Machine-learning estimates, not calculations

ML-estimated HSE06 gives the sulfur–zirconium complex (S_O–Zr_In) in bixbyite indium sesquioxide in Ia-3, cubic (remark: shallow levels aren't counted) an ε(7+/5+) − Ev of 0.53 eV.

estimated HSE06 predicts that the arsenic–zinc complex (As_O–Zn_i) in wurtzite zinc monoxide in P63mc, hexagonal (remark: shallow levels aren't counted) has an ε(2+/1+) − Ev of 0.53 eV.

ML-predicted HSE06 predicts that P on Ge's site next to Ta on Ge's site in diamond-cubic Ge in Fd-3m (remark: shallow levels aren't counted) has an ε(2+/0) − Ev of 0.44 eV.

estimated HSE06 gives the fluorine–lithium complex (F_O–Li_Si) in disilicon dinitride oxide (Si2N2O) in Cmc21, orthorhombic (remark: shallow levels aren't counted) an ε(2-/4-) − Ev of 6.39 eV.